Machine-learning estimates for real and hypothetical materials (not first-principles results):

When interstitial nitrogen (N$_{\mathrm{i}}$) diffusion in tetragonal BiTh$_{2}$N$_{2}$ (#139) (path: the easiest) is calculated with ML-r²SCAN on a learned potential's paths, the barrier height for migration is 0.52 eV. When Cu (111) on a thortveitite-type Y$_{2}$Si$_{2}$O$_{7}$ (111) substrate is calculated with ML-r²SCAN+rVV10 (remark: this method failed a lab check), the interfacial cleavage energy is 0.81 J m⁻². We ran ML-r²SCAN+rVV10 on BiBr2Cl (P21/c) and found that its electron band mass is 1.16 m_e. We ran ML-r2SCAN meta-GGA on orthorhombic BaCaB$_{2}$O$_{6}$ (#57) and found that its valence-band hole effective mass is 4.1 m_e. When the InAs/GaAsSb (Sb fraction 0.4375) heterojunction, strained to GaAs (001) is calculated with ML-HSE06 + SOC (remark: this method failed a lab check), the conduction band offset ΔE$_{c}$ (positive if lower in InAs) is 0.76 eV. We ran ML-r²SCAN+rVV10 on triclinic NbCd$_{4}$H$_{8}$NCl$_{2}$F$_{8}$ (#2) and found that its valence-band hole effective mass is 6.2 m_e. We ran ML-r²SCAN and r²SCAN+rVV10 on rhombohedral Sb$_{2}$Se$_{2}$O (#160) and found that its static ε$_{r}$ is 156. When tetragonal Sr$_{3}$Cu$_{2}$Ni$_{3}$AgSb$_{6}$ (#115) is calculated with ML-r2SCAN meta-GGA, the predicted band gap is 0.00 eV. When Nb8Co4Cu3C9 (R-3m) is calculated with ML-r²SCAN+rVV10, the predicted band gap is 0.00 eV. When monoclinic MnTa$_{2}$S$_{6}$ (#12) is calculated with ML-r²SCAN+rVV10, the free-carrier plasma frequency is 1.71 eV. When monoclinic LaTiSi$_{2}$O$_{7}$ (#5) is calculated with ML-r²SCAN+U, the electron band mass is 14.2 m_e. When monoclinic Rb$_{2}$W$_{2}$O$_{7}$ (rubidium ditungstate) (#14) is calculated with ML-r2SCAN meta-GGA, the shear modulus μ is 32.7 GPa. We ran ML-r2SCAN meta-GGA on triclinic Sr$_{8}$Cr$_{7}$MoO$_{32}$ (#1) and found that its electron band mass is 16.7 m_e. We ran ML-r2SCAN meta-GGA on the (110) surface of cubic ordered Ti$_{0.5}$Hf$_{0.5}$Tc (#225) and found that its WF is 4.47 eV. When the interface between Ir$_{3}$V and a-SiO$_{2}$ is calculated with ML-r2SCAN meta-GGA (remark: a learned potential made the glass; this method failed a lab check), the Φ$_{m}$,eff is 4.67 eV. We ran ML-HSE06 + SOC on the In$_{0.875}$Ga$_{0.125}$As$_{0.4375}$P$_{0.5625}$/InP heterojunction, strained to InAs (001) (remark: this method failed a lab check) and found that its conduction band offset ΔE$_{c}$ (positive if lower in In$_{0.875}$Ga$_{0.125}$As$_{0.4375}$P$_{0.5625}$) is 0.21 eV. When In0.25Al0.75As0.4375Sb0.5625/Cd0.75Mg0.25S0.5Se0.5 on InAs(001) is calculated with ML-HSE06 + SOC (remark: this method failed a lab check), the conduction band offset ΔE$_{c}$ (positive if lower in In$_{0.25}$Al$_{0.75}$As$_{0.4375}$Sb$_{0.5625}$) is -0.82 eV. When a-Lu$_{35.5}$B$_{5.3}$O$_{55}$N$_{4.1}$ is calculated with ML-r2SCAN meta-GGA (remark: a learned potential made the glass), the ε$_{s}$ is 15.0. We ran ML-r²SCAN+rVV10 with HSE06 band edges on Ru (0001) on a rock salt-type KBr (110) substrate and found that its Schottky barrier to the conduction band is 2.08 eV. We ran an ML model of the study of adsorption in HSE06+D4 (starting from r²SCAN's structures) on the (010) surface of monoclinic MgHg$_{2}$O$_{3}$ (#9) and found that its CO adsorption energy (HSE06+D4) is -0.74 eV. We ran ML-r2SCAN meta-GGA on the (111) surface of Tm3Ru2Cd (P4/mmm) and found that its WF is 3.51 eV. When the (100) surface of triclinic Mn$_{4}$Ga$_{11}$ (#2) is calculated with ML-r2SCAN meta-GGA, the WF is 4.32 eV. We ran ML-r²SCAN+rVV10 on a-Sn-Sb-Te-S (24 at.% Sb, 15 at.% Te and 8 at.% S, balance Sn) (remark: a learned potential made the glass) and found that its Young's modulus E is 35.2 GPa. When the YH$_{2}$/Si (001) interface is calculated with ML-r2SCAN meta-GGA, the interface energy is 0.30 J m⁻². When monoclinic ScGa$_{2}$As$_{2}$ (#10) is calculated with ML-r2SCAN meta-GGA, the shear modulus μ is 43.4 GPa. We ran ML-r²SCAN+rVV10 on the 1T-TaSe$_{2}$/1L-SnSe junction and found that its work of adhesion W$_{adh}$ for rigid separation is 0.39 J m⁻². We ran ML-r²SCAN+rVV10 on HfC (100) covered by t-HfO$_{2}$ (100) (remark: this method failed a lab check) and found that its work of separation (WoS) is 1.99 J m⁻². When amorphous SiO$_{2}$/HfO$_{2}$ with a mixed-oxide dipole layer (75% Ca, 25% Sc) is calculated with ML-r2SCAN meta-GGA (remark: a learned potential made the glass; this method failed a lab check; the HfO2 is largely crystalline), the threshold voltage shift is -0.694 V. We ran ML-r²SCAN+rVV10 with HSE06 band edges on Re (0001) on a Sr-terminated orthorhombic perovskite-type SrHfO$_{3}$ (010) substrate and found that its Schottky barrier to the conduction band is 2.22 eV. When tetragonal CrGeMoO$_{6}$ (#102) is calculated with ML-r²SCAN+U, the electron band mass is 3.3 m_e. When monoclinic Ac$_{2}$PdSiO$_{6}$ (#14) is calculated with ML-HSE06 hybrid DFT, the predicted band gap is 2.97 eV. When the (1$\bar{2}$3) surface of triclinic Sc$_{3}$Sn$_{6}$SbTe$_{12}$ (#2) is calculated with ML-r2SCAN meta-GGA, the surface energy γ is 0.23 J m⁻².